Compound & Space group & Method & Estimated band gap Eg [eV] \\
\hline
Ti5Co2Zn4 & Pbam & ML-r2SCAN meta-GGA & 0.0 \\
Pt5Au25Te8 & I4/m & ML-DFT (PBEsol) & 0.0 \\
MnSi6RuRh4 & C2/m & ML-r2SCAN meta-GGA & 0.0 \\
MnCaBaS3 & Pnma & ML-r2SCAN meta-GGA & 1.9 \\
Sn4AgNi3Y2 & P-4m2 & ML-r2SCAN meta-GGA & 0.0 \\
VTaAg6Se8 & P-4m2 & ML-r2SCAN+rVV10 & 0.9 \\
BiPd3Ca2 & R-3m & ML-r2SCAN meta-GGA & 0.0 \\
Cu2OsHf3 & P-3m1 & ML-r2SCAN meta-GGA & 0.0 \\